These notes report only estimates from a machine-learned model of what the named methods would give, not calculations or measurements. Some random noise has been added.

This section concerns the Cu_Si substitutional defect directly beside As at a site normally held by Si in SiGe, ordered as zinc blende (the real alloy is random), whose pair binding energy (energy of the isolated neutral defects minus that of the neutral pair) in ML-predicted HSE06 is 1.52 eV.
We consider a vacancy decorated with one Si and one P on adjacent substitutional sites in germanium, for which the ML-predicted HSE06 total neutral-cluster binding energy is about 1.2 eV.
With exchange and correlation described by ML-predicted HSE06, the binding energy (energy released when two neutral defects form a neutral pair) for an interstitial Nb atom next to one Y atom in place of a host Si atom in SiGe, ordered as zinc blende (the real alloy is random) is 2.5 eV.
In ML-predicted HSE06, the pair stabilization energy (energy saved by combining two neutral defects into a neutral complex) associated with a pair of adjacent defects in Ge comprising Ru substituting for Ge and the Li interstitial is about 1.3 eV.
ML-predicted HSE06 puts the incremental binding energy (separate cluster and interstitial minus the combined complex, all neutral) for a monovacancy with four Si substituted in its first shell in germanium with an extra Al atom between lattice sites attached at about 6.02 eV.
According to ML-predicted HSE06, the binding energy of the added interstitial for interstitial Al trapped by a vacancy whose nearest neighbours include one Zn in Si (Fd-3m) (remark: all defects neutral) equals about 4.89 eV.
The stepwise interstitial binding energy for W at an interstitial site bound to the vacancy-centred Zn4V cluster in germanium (remark: all defects neutral), according to ML-predicted HSE06, is 2.3 eV.
For the total binding energy (fully separated minus clustered, neutral charge states throughout) for the Sb2ZnV cluster in Si (Fd-3m), the ML-predicted HSE06 value is 5.1 eV.
ML-predicted HSE06 puts the attachment energy (one extra neutral interstitial joining a neutral cluster, positive if bound) for the Pt_i defect added to the In2V complex in germanium at 3.02 eV.
The ML-predicted HSE06 number for the complex binding energy (sum of the two neutral formation energies minus that of the neutral pair) of the Ca_Si substitutional defect and Sr substituting for Si on neighbouring sites in Si is about 2.5 eV.
The table lists the ML-predicted HSE06 interstitial trapping energy (energy before capture minus energy after, neutral charge states throughout) for a single Sn3V defect in germanium after capturing a single Ta interstitial as 3.03 eV.
The binding energy (cost of moving the two defects far apart, all species neutral) for one Ni atom in place of a host Ge atom with an interstitial Na atom as its nearest neighbour in SiGe, ordered as zinc blende (the real alloy is random), according to ML-predicted HSE06, is about 1.07 eV.
Using ML-predicted HSE06, we find that the pair binding energy (energy of the isolated neutral defects minus that of the neutral pair) for the first-neighbour pair formed by a single Cr atom replacing Ge and substitutional Cu in germanium is 0.4 eV.
We consider a vacancy whose nearest neighbours include one Al and three B in germanium (remark: all defects neutral), for which the ML-predicted HSE06 total cluster binding energy is about 0.4 eV.
The ML-predicted HSE06 value of the binding energy (energy released when two neutral defects form a neutral pair) for interstitial vanadium immediately neighbouring a substitutional N atom in silicon is 2.22 eV.
